ML estimates (not simulated directly).

Sr₂Ir₄InGe₃ (space group #115)
functional: ML-r2SCAN
shear elastic modulus: 48.7 GPa

Rb₂Rh₂US₆ (space group #12), (401)-oriented surface, from the bulk band edges
functional: ML-r2SCAN+rVV10
ionization potential: 4.12 eV

CsNaZrO₃ (space group #15)
functional: ML-r2SCAN
electron effective mass: 0.63 mₑ

Te (10-10) grown on LaVO₄ (001)
functional: ML-r2SCAN+rVV10
remark: this method failed a lab check
work of separation W_sep: 0.30 J/m²

MnCoGe₂ (space group #11), (100)-oriented surface
functional: ML-BEEF-vdW, on RPBE's structures
BEEF-vdW oxygen adsorption energy E_ads: 0.13 eV

P-4m2 HgCdTe2(100) [zincblende (110)] on P21/c La2Si2O7(100)
functional: ML-r2SCAN+rVV10
remark: this method failed a lab check
work of separation W_sep: 0.51 J/m²

Ti contact to SiGe (100)
functional: ML-r2SCAN with HSE06 band edges
remark: this method failed a lab check
Schottky barrier height for electrons: 0.46 eV

W(110) on ZnF2(100) (rutile structure)
functional: ML-r2SCAN+rVV10
remark: this method failed a lab check
work of separation W_sep: 1.57 J/m²

amorphous SiSrYON (28.9 at.% Si, 6.5 at.% Sr, 3.1 at.% Y, 46.7 at.% O and 14.8 at.% N)
functional: ML-r2SCAN
remark: a learned potential made the glass
predicted band gap including tail states: 3.62 eV

H₂C₆NF₅ (space group #19)
functional: ML-r2SCAN+rVV10
predicted band-gap energy: 4.23 eV

C30H24N4O2 (space group C2/m)
functional: ML-r2SCAN+rVV10
formation energy from the elements: -0.04 eV/atom

Tc2Ti3GeO12 (space group Cmmm)
functional: ML-PBEsol+U, on the structure from r2SCAN+U
electronic contribution to the dielectric constant: 8.2

K₂WO₄ (space group #12)
functional: ML-HSE06
predicted band-gap energy: 6.26 eV

YScBiO₆ (space group #163)
functional: ML-HSE06
predicted band-gap energy: 0.00 eV

KLu(SeO₄)₂ (space group #148)
functional: ML-r2SCAN
effective mass (holes): 7.6 mₑ

C₂₈H₂₂Cl₄O₄ (space group #2), (-112)-oriented surface, from the bulk band edges
functional: ML-r2SCAN+rVV10
ionization potential: 5.56 eV

SeS₂ (space group #92), arsenic-for-selenium substitution
functional: ML-HSE06
remark: further charges may be stable
transition level ε(+1/0) measured from the VBM: 0.48 eV

Mn (space group #225), dilute Si solute
functional: ML-r2SCAN
solution energy relative to the elemental solute: -0.78 eV

Zn2TiO4 (space group P4122)
functional: ML-r2SCAN
mean linear CTE at 300 K: 8.7 ppm/K

Ag₃Y(CO₃)₃ (space group #40)
functional: ML-r2SCAN
remark: without LO-TO splitting
maximum zone-center phonon frequency (no LO-TO splitting): 1557 1/cm

Zn (0001)/single-layer MoS₂
functional: ML-r2SCAN+rVV10
unrelaxed work of adhesion: 0.47 J/m²

ZnCr₂ZrSe₆ (space group #10), for T = 300 K
functional: ML-r2SCAN+rVV10
lattice thermal conductivity κ_pure of isotopically pure material: 2.54 W/m·K

MgGeAs₂ (100) grown on rhombohedral Al₂O₃ (01-12)
functional: ML-r2SCAN+rVV10
remark: this method failed a lab check
work of separation W_sep: 0.94 J/m²

Au host with Se solute at T = 900 K
functional: ML-r2SCAN
free energy of grain boundary segregation: -0.44 eV